We used a machine-learned model to estimate what the named method would give for every value below; these are not calculations or measurements. Some random noise has been added.

The entry for Nb2AlC on Ge(110) with selenium at a site normally held by Ge at the interface (remark: an idealized interface) records the estimated DFT (r2SCAN) segregation energy per dopant atom as -3.09 eV.
Entry for one boron atom in place of a host Ge atom at the plane of contact between NbGe2 (CrSi2 type) and Ge(110) (remark: an idealized interface): estimated DFT (r2SCAN) segregation energy (final minus initial energy as the dopant leaves the semiconductor interior for the best interface site) = about 0.19 eV.
For bismuth occupying one Si site at an interface site in the V/SiGe(001) stack (remark: an idealized interface), the estimated DFT (r2SCAN) interface segregation energy (referenced to the dopant inside the semiconductor, negative if the best interface site attracts it) is -1.57 eV.
The value we adopt for the estimated DFT (r2SCAN) best-site segregation energy (interface minus semiconductor interior) of one tellurium atom in place of a host Ge atom at the junction of Y3Si5 and Ge(110) (remark: an idealized interface) is -3.02 eV.
The table lists the estimated DFT (r2SCAN) dopant segregation energy (positive if the dopant prefers the semiconductor interior to every interface site) for one sulfur atom in place of a host Si atom at the interface that Si(001) forms with a-In0.9P0.1O1.6 (remark: an idealized interface; a learned potential made the glass) as -1.5 eV.
For a single zinc interstitial at an interface site in the Pt2Si/SiGe(001) stack (remark: an idealized interface), we find the estimated DFT (r2SCAN) interfacial segregation energy to be -2.3 eV.
Here the best-site segregation energy (interface minus semiconductor interior) for a single tellurium atom replacing Si at the junction of RhSi and Si(001) (remark: an idealized interface) is given by estimated DFT (r2SCAN) as -1.4 eV.
System: silicon at a site normally held by Ge at the junction of Mo and Ge(001) (remark: an idealized interface); functional: estimated DFT (r2SCAN); segregation energy per atom (most stable interface position minus a position inside the semiconductor): -0.25 eV.
The estimated DFT (r2SCAN) number for the dopant segregation energy (best interface site relative to the semiconductor interior, negative if the interface is preferred) of the Mo (bcc)/Si(111) heterointerface hosting the Be_Si substitutional defect (remark: an idealized interface) is -2.0 eV.
Method: estimated DFT (r2SCAN); property: solute segregation energy (energy with the dopant at its preferred interface site less that with it in the semiconductor); structure: indium on the Si sublattice at the interface of Si(001) with an overlayer of a-Sc0.6La0.4O1.5 (remark: an idealized interface; a learned potential made the glass); value: -0.53 eV.
The short answer is that the estimated DFT (r2SCAN) energy of segregation (dopant at the optimal interface site minus dopant in the semiconductor) for an interface between NbPt2 and Si(111) containing the tantalum interstitial (remark: an idealized interface) is about -2.6 eV.
Going by estimated DFT (r2SCAN), the segregation energy (negative when the best interface site is more stable than a site inside the semiconductor) for a substitutional tellurium atom at the Nb3Rh/Si(001) interface (remark: an idealized interface) should be -0.9 eV.
The estimated DFT (r2SCAN) functional places the interfacial dopant segregation energy for one oxygen atom in an interstitial position at the Bi (arsenic type)/Si(111) interface (remark: an idealized interface) at -0.7 eV.
This section concerns the iron interstitial at the buried interface of Pd (fcc)-covered SiGe(001) (remark: an idealized interface), whose segregation energy in estimated DFT (r2SCAN) is about -1.32 eV.
The estimated DFT (r2SCAN) data give the dopant segregation energy for the manganese interstitial at the interface of BeAu on Si(111) (remark: an idealized interface) as -1.0 eV.
